ML-DFT-r2SCAN gives Ba₃ZnGaTe₄Pd₂ (space group P6/mmm, #191) a bulk modulus of 42.1 GPa.